GdCu2CrO4 (P-3m1) was studied in ML-r2SCAN, where its distance to the next conduction band of its spin equals 0.1 eV.
Within ML-r2SCAN+rVV10, a film of InGaP2 (001) [zincblende (100)] on CaHCl (001) is found to have a shortest distance across of 2.9 Å.